Machine-learning estimates for real and hypothetical materials

* Ag2ThI6 [C2/m]: ML-r2SCAN+rVV10 formation enthalpy -0.89 eV atom⁻¹
* In2Te3Se2 [Cc]: ML-r2SCAN formation enthalpy -0.40 eV atom⁻¹
* orthorhombic GdFe2GeC [Cmcm]: ML-r2SCAN formation enthalpy -0.34 eV atom⁻¹
* monoclinic K6As8N4O9 [C2/c]: ML-r2SCAN+rVV10 formation enthalpy -1.07 eV atom⁻¹
* CdPtGa2O5 [P-1]: ML-r2SCAN formation enthalpy -1.53 eV atom⁻¹
* triclinic NaCuPO4 [P-1]: ML-r2SCAN+rVV10 formation enthalpy -2.01 eV atom⁻¹
* LiMo2Si2N [P4/mmm]: ML-r2SCAN formation enthalpy -0.37 eV atom⁻¹
* monoclinic CrMnZrSi [P2/m]: ML-r2SCAN formation enthalpy -0.38 eV atom⁻¹